Predictions of a model fitted to DFT for possibly hypothetical materials

Q: What does ML-DFT-r2SCAN give for the (001) surface of ErBa2O3Br in P4/nmm (remark: 4f levels left out)?
A: The ionization potential (IP) is 6.37 eV.

Q: What does ML-r²SCAN+rVV10 give for MnRb6Cs3H11 in C2/c?
A: The CBM effective mass is 0.92 m_e.

Q: What does ML-r²SCAN+rVV10 give for amorphous Mg50.1P2.6O28.4N18.9 (remark: a learned potential made the glass)?
A: The energy of formation from the elements is -1.88 eV atom⁻¹.

Task: estimate the ML-DFT-r2SCAN result for BaYCuCoO5 in C2.
Answer: bulk modulus B_0 121 GPa

Task: estimate the ML-DFT-HSE06 result for Mo substituting for As in Na3BAs2 in C2/c (remark: further charges may be stable).
Answer: (+/0) charge transition level above the VBM 0.48 eV

Task: estimate the ML-r²SCAN+rVV10 with HSE06 band edges result for the tetragonal WO3(001)/orthorhombic InPO4(011) heterointerface.
Answer: ΔE_v (film relative to the substrate) -0.10 eV

Q: What does ML-DFT-r2SCAN give for a dilute Si solute in Pt in Fm-3m?
A: The solution energy E_sol (elemental solute reference) is -1.40 eV.

Q: What does ML-r²SCAN+rVV10 give for ZnS2Se4 in C2?
A: The effective mass of a hole (m*_h) is 1.12 m_e.

Task: estimate the ML-r²SCAN+rVV10 result for 2L-GaP2 (remark: this method failed a lab check).
Answer: interlayer separation energy 0.357 J/m²

Task: estimate the ML-DFT-r2SCAN result for PtRu on amorphous ZrO2 (remark: a learned potential made the glass; this method failed a lab check).
Answer: effective workfunction Φ_eff 4.81 eV

Task: estimate the ML-r²SCAN with HSE06 band edges result for a VPd3/BeTe(110) Schottky junction (remark: this method failed a lab check).
Answer: electron Schottky barrier 1.84 eV

Task: estimate the ML model of a dielectric-dependent hybrid+SOC result for the KTaxSb1−xO3 (x = 0.5)/SrZrxGe1−xO3 (x = 0.75) heterojunction, (001) orientation, at the in-plane lattice constant of SrTiO3 (remark: this method failed a lab check).
Answer: ΔE_v (first layer relative to the second layer) -0.35 eV

Q: What does ML-r²SCAN+U give for Rb3Mn2F7 in I4/mmm (remark: without LO-TO splitting)?
A: The highest optical phonon frequency at Γ is 407 cm-1.

Q: What does ML-r²SCAN+rVV10 give for Rh(001) on V2C(111) (ζ-Fe2N structure) (remark: this method failed a lab check)?
A: The work of separation (WoS) is 4.91 J/m².

Task: estimate the ML-r²SCAN+rVV10 result for the (013) surface of La2O3 (lanthanum(III) oxide) in P21/m.
Answer: surface energy γ 0.91 J/m²

Task: estimate the ML-r²SCAN, from the Fermi surface result for Mo2Sn6VTaLu2 in Cmmm.
Answer: mean plasma frequency 2.55 eV